None of the values below was calculated or measured; each is a machine-learned estimate of what the named method would yield. Some random noise has been added.

In the case of the Cd(0001)/TiO2-terminated BaTiO3(001) (cubic perovskite structure) interface after the addition of 13.7 atoms of O per square nanometre (remark: not checked against measurements), the interfacial work of separation (both surfaces relaxed, impurity retained by the one that binds it more strongly) from surrogate r2SCAN is 0.42 J/m2.
The short answer is that the surrogate r2SCAN separation energy per unit area (after relaxation, impurity kept on the side that minimizes the energy) for a film of Au(111) on B-terminated W2B(001) (CuAl2 structure) with Cr at an areal density of 7.6 nm^-2 at the interface (remark: not checked against measurements) is 2.8 J/m2.
In this work, the relaxed work of separation (cost per unit area of detaching the film, with the impurity on the more favourable face) for the Ag(111)/Hf-terminated HfB2(0001) (aluminium diboride structure) interface with 10.1 Cl atoms per square nanometre (remark: not checked against measurements) at the surrogate r2SCAN level is 0.0 J/m2.
Modelling an overlayer of Sn(100) on TiSi2(001) (C54 structure) with C impurities at 5.1e14 cm⁻² at the buried interface (remark: this method has passed no lab check, and failed one on pairs that react) with surrogate r²SCAN+rVV10, one finds that the interfacial work of separation (both surfaces relaxed, impurity retained by the one that binds it more strongly) is about 1.37 J/m2.
The predicted relaxed interfacial work of separation for the interface between Sb(0001) and CoSi2(111) (fluorite structure) containing a sheet density of 1.3e15 Mn atoms per cm² (remark: this method has passed no lab check, and failed one on pairs that react), using surrogate r²SCAN+rVV10, is 2.9 J/m2.
In surrogate r2SCAN, the relaxed work of separation (impurity left on the energetically preferred surface) associated with the Bi(0001)/Mo-terminated MoB2(0001) (rhombohedral MoB2 structure) interface after the addition of 11.2 Cr atoms per square nanometre (remark: not checked against measurements) is 2.5 J/m2.
In the case of an interface holding F at 0.83 monolayer coverage between Cd(0001) and YTaO4(-111) (M′-fergusonite structure) (remark: this method failed a lab check: a work of adhesion's change between two substrates), the separation energy per unit area (after relaxation, impurity kept on the side that minimizes the energy) from surrogate r²SCAN+rVV10 is about 1.2 J/m2.
Result for a layer of Ag(001) on a substrate of MgF2(110) (rutile structure) with 10.1 S atoms per square nanometre sandwiched between them (remark: this method failed a lab check: a work of adhesion's change between two substrates), surrogate r²SCAN+rVV10 level, work of adhesion (energy per area to part the interface into relaxed surfaces, leaving the impurity where the energy is lower): 0.4 J/m2.
The relaxed work of separation (impurity left on the energetically preferred surface) for Ni(001)/LiGaO2(010) (β-NaFeO2 structure) with H at 5.6 atoms per nm² between film and substrate (remark: not checked against measurements), according to surrogate r2SCAN, is 1.22 J/m2.
Question: For TiAl(101) on AlF3(01-12) (rhombohedral trifluoride structure) with Mn impurities at 1.2e15 cm⁻² where the two meet (remark: not checked against measurements), what is the relaxed separation work (lower of the values for leaving the impurity on the film or on the substrate) in surrogate r2SCAN? Answer: 0.3 J/m2.
